The numbers that follow are not calculations or measurements: all are machine-learned estimates of what the specified method would give. Some random noise has been added.

Surrogate HSE06 predicts the neutral-state binding energy for the Ba_Zn substitutional defect next to the Zn vacancy in ZnS to be about 1.60 eV.
The surrogate r2SCAN segregation energy (minimum dopant energy over interface sites minus its energy within the semiconductor) for interstitial Au in the interfacial region of V3Ge (relaxed from COD 1538974)/SiGe(110) (remark: an idealized interface) is -2.6 eV.
For the W_Ge substitutional defect with B on the Ge sublattice as its nearest neighbour in germanium, we find the surrogate HSE06 pair binding energy (energy of the isolated neutral defects minus that of the neutral pair) to be about 0.9 eV.
Q: What is the surrogate HSE06 defect-defect binding energy for the Cr_i defect in the first coordination shell of the Mn interstitial in θ-Al2O3 (remark: all defects neutral)? A: 2.5 eV.
[surrogate r2SCAN] The best-site segregation energy (interface minus semiconductor interior) for In at a site normally held by Si at the boundary between Si(111) and a film of ZrAs (remark: an idealized interface) is about -1.4 eV.
For reference, the surrogate HSE06 neutral-state binding energy for a single Cd atom replacing Si adjacent to one Mg atom in place of a host Si atom in SiGe is 0.46 eV.
For the binding energy (energy released when two neutral defects form a neutral pair) for a single Zn interstitial in the first coordination shell of the F-on-Ge substitution in SiGe (F-43m), the surrogate HSE06 value is 3.38 eV.
At the surrogate HSE06 level, the defect binding energy (pair and separate parts all uncharged, positive means bound) for Se at a site normally held by P in the first coordination shell of one Ta atom in an interstitial position in GaP is 0.3 eV.
With exchange and correlation described by surrogate HSE06, the sequential binding energy (energy with which the preformed neutral cluster holds one further neutral interstitial) for one O atom in an interstitial position attached to the SnV complex in Si (Fd-3m) is 2.0 eV.
With the surrogate HSE06 functional, the defect-defect binding energy for monoclinic HfO2 containing an extra F atom between lattice sites and the Ti interstitial as nearest neighbours (remark: all defects neutral) works out to about 4.2 eV.
